Surrogate-model predictions

According to estimated r2SCAN+rVV10, P6/mmm HfB2(10-11) on P63/mcm Hf5Si3(10-10) has a work of separation per unit area of 4.3 J m⁻².
At the estimated r2SCAN+rVV10 level, LaS (100) [Fm-3m] on ZrN (100) [Fm-3m] shows a work of separation per unit area of 1 J m⁻².